Estimates from a network trained on simulations (not simulated directly).

Si₀.₄₅Hf₀.₃₅Ca₀.₂O₁.₈ glass by ML-r2SCAN+rVV10 (remark: a learned potential made the glass) -> formation energy per atom -3.33 eV atom⁻¹